ML estimates for possibly hypothetical materials:

Crystal & Space group & Method & dip reflectance [%] \\
\hline
Ti5CP4 & R-3m, #166 & ML-DFT-r2SCAN & 43.9 \\
Zr3VAg2Rh2 & P63/mmc & ML-DFT-r2SCAN & 50.0 \\
NbMgMn2Se4 & I-42m, #121 & ML-DFT-r2SCAN & 21.3 \\
Sc4ZnSn3Ba2 & P-4m2, #115 & ML-r²SCAN+rVV10 & 41.3 \\
Pd5AgCuIn4Ca & Amm2, #38 & ML-DFT-r2SCAN & 46.8 \\
PdCu2Ge & I-4m2, #119 & ML-DFT-r2SCAN & 47.6 \\
InSm3C & Pm-3m, #221 & ML-DFT-r2SCAN & 43.4 \\
Ga6RuY2 & Fm-3m, #225 & ML-DFT-r2SCAN & 46.7 \\
BaGa4Al3 & P4/mmm & ML-DFT-r2SCAN & 61.7 \\
Cu5Th & P6/mmm, #191 & ML-DFT-r2SCAN & 46.7 \\
IrRuCo2Sc4 & R-3m, #166 & ML-DFT-r2SCAN & 42.9 \\
BePtCaSi2 & P3m1, #156 & ML-DFT-r2SCAN & 36.3 \\
Rh3Nd3Si & Cmcm, #63 & ML-DFT-r2SCAN & 49.8 \\
CaIn4Pd2 & P63/m & ML-DFT-r2SCAN & 55.0 \\
MnPt5 & Cmmm & ML-DFT-r2SCAN & 62.6 \\
ZrAg2Ge & P4/mmm, #123 & ML-DFT-r2SCAN & 44.7 \\
ZnPdY3 & P2_1/m, #11 & ML-DFT-r2SCAN & 38.7 \\
Ca7AlSnPd5 & Amm2 & ML-DFT-r2SCAN & 41.5 \\
Cr2GaRh3 & P-3m1 & ML-DFT-r2SCAN & 51.3 \\
PdMnHf2 & P4/mmm, #123 & ML-DFT-r2SCAN & 47.0 \\
Ta5V4Cr & P4/mmm & ML-DFT-r2SCAN & 48.0 \\
YbPdTe & Pnma & ML-DFT-r2SCAN & 32.0 \\
PdCaSi & P6_3/mmc, #194 & ML-DFT-r2SCAN & 52.0 \\
BaGe2Te4 & I4/m & ML-r²SCAN+rVV10 & 29.5 \\
TlInSi & I4/mmm, #139 & ML-DFT-r2SCAN & 62.7 \\
AlMgLaCa10Ge10 & Pmm2, #25 & ML-DFT-r2SCAN & 39.7 \\
Nb2IrIn & P4/mmm & ML-DFT-r2SCAN & 50.0 \\
CaPd2In & Pmma & ML-DFT-r2SCAN & 46.4 \\
InCo3Fe4 & P4/mmm, #123 & ML-DFT-r2SCAN & 50.0 \\
La4Si4Ge4Rh7 & P-6c2, #188 & ML-DFT-r2SCAN & 42.9 \\
RbLa2O2 & I4/mmm & ML-r²SCAN+rVV10 & 7.8 \\
Ag7CuO8 & Cmcm, #63 & ML-DFT-r2SCAN & 23.8 \\